Ti6WSn (100) (space group Amm2)
functional: ML-r2SCAN
work function: 3.99 eV